## Rb2BaTiO4(20-1) (space group C2/m)
ML-LDA results
E_vac − E_VBM: 3.88 eV

## AlCrSe3(111) (space group P21/m)
ML-r²SCAN+rVV10 results
E_vac − E_VBM: 5.76 eV

## Sb2TeS2(010) (space group Pnma)
ML-r²SCAN+rVV10 results
E_vac − E_VBM: 5.27 eV

## YZr2AsO8 (space group I-4), (100) surface
ML-r2SCAN results
E_vac − E_VBM: 7.22 eV

## CaBi2SiO6(10-10) (space group P321)
ML-r²SCAN+rVV10 results
E_vac − E_VBM: 5.75 eV

## InGa4Sb5(120) (space group I-4)
ML-r2SCAN results
E_vac − E_VBM: 4.68 eV

## BiVO4 (space group I41/a), (101) surface
ML-r2SCAN results
E_vac − E_VBM: 6.31 eV

## LiBaB3S6(201) (space group Cc)
ML-r²SCAN+rVV10 results
E_vac − E_VBM: 5.68 eV

## Mg2In2S5(0001) (space group P-3m1)
ML-r2SCAN results
E_vac − E_VBM: 5.86 eV

## AgFeI2(103) (space group I-42d)
ML-r²SCAN+rVV10 results
E_vac − E_VBM: 5.36 eV

## KVZnCl5(010) (space group Cmc21)
ML-r²SCAN+rVV10 results
E_vac − E_VBM: 4.29 eV

## Ra3CeSe7(011) (space group Imm2)
ML-r²SCAN+rVV10 results
E_vac − E_VBM: 4.51 eV